None of the values below was calculated or measured; each is a machine-learned estimate of what the named method would yield. Some random noise has been added.

The predicted attachment energy (one extra neutral interstitial joining a neutral cluster, positive if bound) for interstitial palladium trapped by a cluster of four Zn substituted next to a vacancy in Ge, using estimated DFT-HSE06, is 2.05 eV.
In the case of the vacancy-dopant cluster In2MgV in diamond-cubic Ge (Fd-3m), the total association energy (energy released when the vacancy and all dopants come together, all species neutral) from estimated DFT-HSE06 is 3.4 eV.
If you need the trap binding energy (last interstitial only, all species neutral, positive if trapped) for interstitial chlorine added to a single Ga3V defect in α-Ge, estimated DFT-HSE06 gives 4.5 eV.
Note that the estimated DFT-r2SCAN impurity-modified work of separation for the Al3Sc(111)/TiSi(001) stack with carbon at 13.5 atoms per nm² between the layers (remark: not checked against measurements) is about 1.97 J m-2.
